Machine-learning estimates, not calculations

According to surrogate HSE06, the first-neighbour pair formed by a vacancy on the Ge sublattice and O occupying one Si site in zinc-blende SiGe (space group F-43m) (an ordered alloy) (remark: shallow levels aren't counted) has a distance of the +1/0 level below the conduction band of 0.97 eV.
At the estimated HSE06 level, a Co atom at an interstitial site beside substitutional Se on the Si sublattice in c-Si (remark: shallow levels aren't counted) shows a +2/+1 level below the conduction band minimum of 1.02 eV.